Estimated by a model fitted to DFT

ML-estimated HSE predicts that a Ca dopant on a Hf site neighboring an As dopant on a Hf site in monoclinic hafnium dioxide [P2_1/c] (remark: shallow levels aren't counted) has a (-1/+1) charge transition level below the CBM of 4.53 eV.